# Learned estimates of DFT results for real and hypothetical materials (not calculations)

Compound	Symmetry	Theory	Remark	Result
(1 1 2)-oriented PdZn surface	I41/amd, tetragonal	ML-DFT-r2SCAN	-	work function 4.64 eV
Mo3Ga(111) (Pm-3n)/CaF2(110) (Fm-3m)	-	ML-r2SCAN+rVV10 with HSE06 band edges	this method failed a lab check	electron barrier 2.80 eV